Estimates for ideal, clean interfaces

When the WC(11-20)/CuSe2(010) interface is calculated with estimated r2SCAN+rVV10, the work of separation W_sep is 2.4 J/m².

We ran estimated r2SCAN+rVV10 on the Na(110)/MoP2(021) interface and found that its work of separation W_sep is 1.2 J/m².